# Neural-network predictions (not first-principles results)

When Rb₂Cu₂ZrSe₄ [C222, #21] is calculated with ML-DFT-r2SCAN, the r²SCAN bandgap excluding SOC is 1.93 eV.
We ran ML-DFT-r2SCAN on LiTaSe₃ [Pnma, #62] and found that its r²SCAN bandgap excluding SOC is 0.54 eV.
We ran ML-DFT-r2SCAN on Mg₂O(OH)₂ [P-3m1, #164] and found that its r²SCAN bandgap excluding SOC is 4.81 eV.
When C12H12AlCl2N [P21] is calculated with ML-DFT-r2SCAN, the r²SCAN bandgap excluding SOC is 3.22 eV.
When AcMoN₃ [C2/m, #12] is calculated with ML-DFT-r2SCAN, the r²SCAN bandgap excluding SOC is 1.70 eV.
We ran ML-DFT-r2SCAN on Ge₃Pt₂C₄S₁₈ [P2₁2₁2₁, #19] and found that its r²SCAN bandgap excluding SOC is 1.61 eV.
We ran ML-DFT-r2SCAN on C₁₂H₁₁BrO₄S [P-1, #2] and found that its r²SCAN bandgap excluding SOC is 3.17 eV.
We ran ML-DFT-r2SCAN on Hf₆Co₃As₆Ir₂Rh [Cm, #8] and found that its r²SCAN bandgap excluding SOC is 0.38 eV.